Machine-learning estimates, not calculations

| compound | symmetry | system | theory | migration barrier [eV] |
|---|---|---|---|---|
| rhombohedral aluminum(III) oxide (Al<sub>2</sub>O<sub>3</sub>) | R-3c | vacancy-mediated As diffusion on the O sublattice, corundum, q=+3 | ML-predicted r²SCAN | 2.57 |
| hexagonal carborundum (SiC) | P6<sub>3</sub>mc | vacancy-mediated N diffusion on the C sublattice, 4H, q=-2 | surrogate r²SCAN | 3.74 |
| trigonal germanium(IV) oxide (GeO<sub>2</sub>) | P3<sub>1</sub>21 | diffusion of interstitial Mo, α-quartz, q=+2 | ML-r²SCAN | 1.08 |
| tetragonal hafnium(IV) silicate (HfSiO<sub>4</sub>) | I4<sub>1</sub>/amd | diffusion of interstitial Mo, zircon-type, q=+6 | surrogate HSE | 1.44 |
| hexagonal zinc monoxide (ZnO) | P6<sub>3</sub>mc | vacancy-mediated In diffusion on the Zn sublattice, wurtzite, q=-1 | ML-r²SCAN | 1.19 |
| cubic germanium (Ge) | Fd-3m | diffusion of interstitial vanadium, diamond-cubic, q=0 | surrogate r²SCAN | 0.98 |
| BN | F-43m | Br migration by the interstitial mechanism, zinc-blende, charge +1 | surrogate r²SCAN | 2.58 |
| cubic zinc monoselenide (ZnSe) | F-43m | vacancy-mediated W diffusion on the Zn sublattice, zinc-blende, q=-2 | estimated r²SCAN | 1.74 |
| Si | Fd-3m | Zn migration by the vacancy mechanism, diamond-cubic, on Si's site, paired with a vacancy of Si, charge 0 | estimated r²SCAN | 1.33 |
| cubic zinc telluride (ZnTe) | F-43m | vacancy-mediated Sr diffusion on the Zn sublattice, zinc-blende, q=-2 | ML-r²SCAN | 1.76 |
| cubic calcium difluoride (CaF<sub>2</sub>) | Fm-3m | diffusion of interstitial Hf, fluorite-type, q=+4 | ML-predicted r²SCAN | 2.89 |
| tetragonal zirconium(IV) oxide (ZrO<sub>2</sub>) | P4<sub>2</sub>/nmc | vacancy-mediated As diffusion on the Zr sublattice, tetragonal, q=-3 | estimated r²SCAN | 3.13 |
| cubic indium monophosphide (InP) | F-43m | diffusion of interstitial Al, zinc-blende, q=+3 | estimated HSE | 1.52 |
| C | Fd-3m | Ag migration by the vacancy mechanism, diamond-cubic, on C's site, paired with a vacancy of C, charge +1 | ML-estimated HSE | 8.69 |
| hexagonal aluminium nitride (AlN) | P6<sub>3</sub>mc | diffusion of interstitial Ar, wurtzite, q=0 | estimated r²SCAN | 1.07 |